# Neural-network predictions

La<sub>2</sub>NTeCl (I-4m2, no. 119) by ML-r2SCAN -> highest longitudinal phonon frequency at gamma 527 cm-1
CaMoF<sub>5</sub> (P-1, no. 2) by ML-r²SCAN+U -> highest longitudinal phonon frequency at gamma 642 cm-1
Cu(GaSeO<sub>3</sub>)<sub>2</sub> (P2<sub>1</sub>/c, no. 14) by ML-r²SCAN+rVV10 -> highest longitudinal phonon frequency at gamma 802 cm-1
Mg<sub>5</sub>MnNb<sub>2</sub>Mo<sub>6</sub>O<sub>21</sub> (P1, no. 1) by ML-r²SCAN+U -> highest longitudinal phonon frequency at gamma 757 cm-1
Cd<sub>2</sub>SnGeP<sub>4</sub> (I-4, no. 82) by ML-r2SCAN -> highest longitudinal phonon frequency at gamma 374 cm-1
TlSbO<sub>2</sub> (C2/c, no. 15) by ML-r²SCAN+rVV10 -> highest longitudinal phonon frequency at gamma 637 cm-1
Ca2Zn(SeO3)3 (P21) by ML-r²SCAN+U -> highest longitudinal phonon frequency at gamma 865 cm-1
MgCdSnSe<sub>4</sub> (I-4, no. 82) by ML-r²SCAN+rVV10 -> highest longitudinal phonon frequency at gamma 306 cm-1
Cs<sub>2</sub>ZnBr<sub>4</sub> (Pnma, no. 62) by ML-r²SCAN+rVV10 -> highest longitudinal phonon frequency at gamma 242 cm-1
Na<sub>3</sub>Ca<sub>2</sub>SeO<sub>6</sub> (Fddd, no. 70) by ML-r2SCAN -> highest longitudinal phonon frequency at gamma 625 cm-1
Rb2TeBr6 (I4/m) by ML-r²SCAN+rVV10 -> highest longitudinal phonon frequency at gamma 220 cm-1
Y2Mn3Te3O18 (P321) by ML-r²SCAN+rVV10 -> highest longitudinal phonon frequency at gamma 790 cm-1
Sr<sub>2</sub>MgHfO<sub>5</sub> (Cmc2<sub>1</sub>, no. 36) by ML-r2SCAN -> highest longitudinal phonon frequency at gamma 709 cm-1
PrHo<sub>3</sub>Te<sub>6</sub> (P2<sub>1</sub>/m, no. 11) by ML-r2SCAN -> highest longitudinal phonon frequency at gamma 172 cm-1
La<sub>2</sub>TiSe<sub>5</sub> (Pnma, no. 62) by ML-r²SCAN+rVV10 -> highest longitudinal phonon frequency at gamma 300 cm-1
PdHfNi<sub>2</sub>Sb<sub>2</sub> (I-4, no. 82) by ML-r2SCAN -> highest longitudinal phonon frequency at gamma 240 cm-1
InBS<sub>2</sub> (R-3m, no. 166) by ML-r2SCAN -> highest longitudinal phonon frequency at gamma 749 cm-1
Ho2NTeF (I-4m2) by ML-r2SCAN -> highest longitudinal phonon frequency at gamma 618 cm-1
BiMnSe<sub>2</sub>Cl (C2/m, no. 12) by ML-r2SCAN -> highest longitudinal phonon frequency at gamma 236 cm-1
LaY<sub>3</sub>O<sub>6</sub> (C2, no. 5) by ML-r2SCAN -> highest longitudinal phonon frequency at gamma 604 cm-1
BaCu<sub>4</sub>TiO(VO<sub>4</sub>)<sub>4</sub> (P42<sub>1</sub>2, no. 90) by ML-r2SCAN -> highest longitudinal phonon frequency at gamma 976 cm-1
HfNBr (R-3m, no. 166) by ML-r²SCAN+rVV10 -> highest longitudinal phonon frequency at gamma 701 cm-1
Co<sub>2</sub>Si<sub>2</sub>O<sub>5</sub>(OH)<sub>4</sub> (P1, no. 1) by ML-r²SCAN+rVV10 -> highest longitudinal phonon frequency at gamma 3778 cm-1
Y<sub>2</sub>(SO<sub>3</sub>)<sub>3</sub> (P2<sub>1</sub>/c, no. 14) by ML-r2SCAN -> highest longitudinal phonon frequency at gamma 1131 cm-1